ML estimates for known or invented materials.

When Au2Ga on Si(001), with segregated Ga is calculated with ML-r²SCAN, the energy per unit interface area is 0.42 J/m².